{"compound": "trigonal La₈CuAg₂", "space_group": "P3̄m1", "method": "ML-r2SCAN meta-GGA", "bulk modulus [GPa]": 33.5}
{"compound": "tetragonal PaIr₃B₂", "space_group": "P4/mmm", "method": "ML-r2SCAN meta-GGA", "bulk modulus [GPa]": 287}
{"compound": "orthorhombic Ba₃SrSn₃Bi₃Sb₇", "space_group": "Pbam", "method": "ML-r2SCAN+rVV10", "bulk modulus [GPa]": 35.0}
{"compound": "rhombohedral InLa₂Mg₉", "space_group": "R3̄m", "method": "ML-r2SCAN meta-GGA", "bulk modulus [GPa]": 40.7}
{"compound": "trigonal Gd₂BiI₂", "space_group": "P3̄m1", "method": "ML-r2SCAN+rVV10", "bulk modulus [GPa]": 24.6}
{"compound": "cubic Ag₂HgI₄", "space_group": "Fd3̄m", "method": "ML-r2SCAN+rVV10", "bulk modulus [GPa]": 31.8}
{"compound": "CaGa2O4", "space_group": "P21/m", "method": "ML-r2SCAN meta-GGA", "bulk modulus [GPa]": 153}
{"compound": "orthorhombic LaScZn₂Pt₉Au₂", "space_group": "Cmmm", "method": "ML-r2SCAN meta-GGA", "bulk modulus [GPa]": 183}